orthorhombic GaP₃Sr₃ [No. 62] / ML-r2SCAN+rVV10 / estimated band gap 0.88 eV
tetragonal Cu₃Ru₂Ta [No. 123] / ML-r²SCAN / bulk modulus 215 GPa
orthorhombic IrNbNi [No. 62] / ML-r²SCAN / bulk modulus 258 GPa
amorphous Al58Zr27Hf15 oxide / ML-r²SCAN (remark: a learned potential made the glass) / static dielectric constant 14.3